Values estimated by a neural network for materials that may not exist:

We ran ML-r2SCAN meta-GGA on Al3In2GaCu4 [P31m] and found that its intraband plasma frequency is 6.86 eV.
When Hf3Ni4Sn2Pt3 [P4/mmm] is calculated with ML-r2SCAN meta-GGA, the intraband plasma frequency is 3.48 eV.
We ran ML-r²SCAN+rVV10, from the Fermi surface on FeMnGa4 [Pmn21] and found that its mean free-carrier plasma frequency ωpl is 2.17 eV.
When LaAlInAgPt [P4/nmm] is calculated with ML-r2SCAN meta-GGA, the intraband plasma frequency is 4.64 eV.